# Values estimated by a neural network for real and hypothetical materials (not first-principles results)

Cs2CaTe2 (Ibam)
functional: ML-HSE06 hybrid DFT
electronic permittivity: 3.69

Mg2Ni3O6 (C2, monoclinic)
functional: ML-r2SCAN+U and HSE06
electronic permittivity: 5.34

Si(TeO3)2 (P21/c, monoclinic)
functional: ML-HSE06 hybrid DFT
electronic permittivity: 3.40

MgSc2O4 (Pmmn, orthorhombic)
functional: ML-HSE06 hybrid DFT
electronic permittivity: 3.54

SrCoSbO5 (C2/c, monoclinic)
functional: ML-HSE06 hybrid DFT
electronic permittivity: 4.04

K4Bi3SbO12 (R-3)
functional: ML-r2SCAN meta-GGA
electronic permittivity by r2SCAN: 3.57

TiS2 (Pnma, orthorhombic)
functional: ML-r2SCAN and r2SCAN+rVV10
electronic permittivity: 14.0

Li12YP7Se21 (C2)
functional: ML-r2SCAN and HSE06
electronic permittivity: 5.55

Sr2Mg15BiMo7O30 (P-1, triclinic)
functional: ML-HSE06 hybrid DFT
electronic permittivity: 4.49

NpV2MoO6 (R3, rhombohedral)
functional: ML-r2SCAN+U and HSE06
electronic permittivity: 6.24

LiMo(TeO3)2 (P3, trigonal)
functional: ML-HSE06, on the structure from r2SCAN+U
electronic permittivity: 4.17

Cd3AsF3 (P-3m1, trigonal)
functional: ML-HSE06 hybrid DFT
electronic permittivity: 5.19

AgNbO3 (Cmcm)
functional: ML-r2SCANh
electronic permittivity: 6.34

UAsO4 (Pmn21, orthorhombic)
functional: ML-HSE06 hybrid DFT
electronic permittivity: 4.08

Rb2C(BrO3)6 (R-3, rhombohedral)
functional: ML-HSE06 hybrid DFT
electronic permittivity: 2.82

YRhWO6 (C2/m, monoclinic)
functional: ML-r2SCAN+U
electronic permittivity: 5.71

CrTiO4 (P3m1, trigonal)
functional: ML-HSE06 hybrid DFT
electronic permittivity: 6.97

NaScSeTe (R3m, rhombohedral)
functional: ML-r2SCAN meta-GGA
electronic permittivity by r2SCAN: 7.21

Ba14Ca2Hf7Pb7O44 (Pbam, orthorhombic)
functional: ML-r2SCAN meta-GGA
electronic permittivity by r2SCAN: 4.62

RbTiWO4(AsO4) (P3, trigonal)
functional: ML-r2SCAN meta-GGA
electronic permittivity by r2SCAN: 3.22

SnP2O6 (R-3, rhombohedral)
functional: ML-r2SCAN meta-GGA
electronic permittivity by r2SCAN: 2.99

PaTa2BPd2O11 (P-1)
functional: ML-HSE06 hybrid DFT
electronic permittivity: 4.94

SnBr3 (Aea2)
functional: ML-HSE06 hybrid DFT
electronic permittivity: 3.95

Sr4In6MoO16 (I-4m2, tetragonal)
functional: ML-HSE06 hybrid DFT
electronic permittivity: 3.73

CaZnSnAs2 (Cmc21)
functional: ML-r2SCAN meta-GGA
electronic permittivity: 12.9

SnP2O7 (Pa-3)
functional: ML-HSE06 hybrid DFT
electronic permittivity: 2.48

In2TeSe4 (I4/m)
functional: ML-r2SCAN and r2SCAN+rVV10
electronic permittivity: 9.0

CaPdF6 (R-3, rhombohedral)
functional: ML-HSE06 hybrid DFT
electronic permittivity: 2.45

Ba2La2O5 (I4/mmm, tetragonal)
functional: ML-r2SCAN meta-GGA
electronic permittivity: 4.04

NiFeSnO4 (Imma, orthorhombic)
functional: ML-r2SCAN+U and HSE06
electronic permittivity: 4.15

BaV4O10 (P-1)
functional: ML-HSE06 hybrid DFT
electronic permittivity: 4.44

Sn3I4Br2 (Fdd2, orthorhombic)
functional: ML-r2SCAN meta-GGA
electronic permittivity: 6.04